Surrogate-model predictions for materials that may not exist (not first-principles results).

| Crystal | Space group | System | Functional | Remark | Result |
|---|---|---|---|---|---|
| Zn<sub>2</sub>GeO<sub>4</sub> | #227 | - | ML-r2SCAN, quasi-harmonic to first order | - | mean linear thermal expansion coefficient at 300 K from r2SCAN 8.0 ppm/K |
| zirconium titanium sulfide (Zr<sub>2</sub>TiS<sub>6</sub>) | #12 | interstitial sulfur diffusion, path: the easiest | ML-r2SCAN+rVV10 on a learned potential's paths | - | migration energy barrier 0.71 eV |
| Mg3Ta on amorphous HfSiO4 | - | - | ML-r2SCAN | a learned potential made the glass | work of separation W<sub>sep</sub> without relaxation 1.37 J/m² |
| In3SbSe6 | P-1 | - | ML-r2SCAN+rVV10 | - | r2SCAN-BTE orientationally averaged lattice thermal conductivity at 300 K in the isotopically pure limit 0.71 W m⁻¹ K⁻¹ |
| Al(111) deposited on ZrN(001) (rock salt type) | - | - | ML-r2SCAN+rVV10 | this method failed a lab check | ideal work of separation (W<sub>sep</sub>) 1.79 J/m² |
| mercury cadmium beryllium telluride (HgCd<sub>2</sub>BeTe<sub>4</sub>) | #4 | Hg and Be on each other's sites, charge: 0 | ML-r2SCAN+rVV10 | - | formation energy of a pair of neighbouring anti-site defects 0.04 eV |
| indium zirconium nitride (InZr<sub>3</sub>N<sub>5</sub>) | #8 | - | ML-r2SCAN | - | CBM effective mass 0.76 m_0 |
| a-HfO<sub>2</sub> covered by Re<sub>3</sub>Os, with 7 interfacial O atoms per nm² | - | - | ML-r2SCAN | a learned potential made the glass; this method failed a lab check | effective metal work function 4.97 eV |
| zirconium tungsten nitride (ZrW<sub>2</sub>N<sub>4</sub>) | #162 | - | ML-r2SCAN+rVV10 | - | predicted E<sub>gap</sub> 0.00 eV |
| Ru | #194 | dilute Si solute | ML-r2SCAN | - | heat of solution ΔH<sub>sol</sub> from the pure element -0.48 eV |
| TiB<sub>2</sub>H<sub>4</sub>Se<sub>10</sub>O<sub>7</sub> | #25 | - | ML-r2SCAN+rVV10 | - | CBM effective mass 1.75 m_0 |
| Al<sub>0.4375</sub>Ga<sub>0.5625</sub>Sb/InP heterojunction on a (001) GaSb substrate | - | - | ML-HSE06+SOC | this method failed a lab check | conduction-band offset (InP minus Al<sub>0.4375</sub>Ga<sub>0.5625</sub>Sb) -0.82 eV |
| TlCrSe2 | I4/mcm | at 300 K | ML-r2SCAN+rVV10 | - | isotopically pure κ<sub>ph</sub> 1.08 W m⁻¹ K⁻¹ |
| ordered CaCuAs<sub>0.5</sub>P<sub>0.5</sub>(0001) surface | #187 | - | ML-r2SCAN+rVV10 | - | γ<sub>surf</sub> 1.27 J/m² |
| calcium barium oxide (Ca<sub>5</sub>BaO<sub>6</sub>) | #12 | Cs<sub>Ba</sub> | ML-DD-RSH-CAM | further charges may be stable | (0/1−) thermodynamic transition level above the valence band edge 1.80 eV |
| Fe in the Pd matrix (T = 900 K) | - | - | ML-r2SCAN | - | grain-boundary segregation free energy ΔG<sub>seg</sub> -0.07 eV |
| ErRhO3 | Pnma | Pb on Er's site | ML-r2SCAN with HSE06 band edges | further charges may be stable; 4f levels left out | (0/1−) thermodynamic transition level above the valence band edge 0.83 eV |
| Fe2TiGa | P4/mmm | - | ML-r2SCAN, quasi-harmonic to first order | - | mean linear thermal expansion coefficient at 300 K from r2SCAN 11.9 ppm/K |
| EuV<sub>2</sub>O<sub>6</sub>(IO<sub>3</sub>) | #57 | - | ML-r2SCAN | - | predicted E<sub>gap</sub> 0.36 eV |
| barium yttrium ruthenium oxide (Ba<sub>4</sub>YRu<sub>3</sub>O<sub>12</sub>) | #8 | - | ML-r2SCAN+rVV10 | - | formation energy per atom -2.43 eV/atom |
| CaMnN2 | P21/c | (100) surface | ML-r2SCAN | - | work function φ 2.26 eV |
| zinc indium selenide (ZnIn<sub>2</sub>Se<sub>4</sub>) | #121 | - | ML-HSE06 | - | predicted E<sub>gap</sub> 1.78 eV |
| ScNi<sub>8</sub>Ru<sub>8</sub>InAl<sub>14</sub>(110) surface | #115 | - | ML-r2SCAN | - | r2SCAN-calculated fluorine adsorption energy ΔE_F -1.43 eV |
| BaLa<sub>2</sub>Si<sub>3</sub>O<sub>10</sub> | #11 | - | ML-r2SCAN | - | ε<sub>s</sub> 12.3 |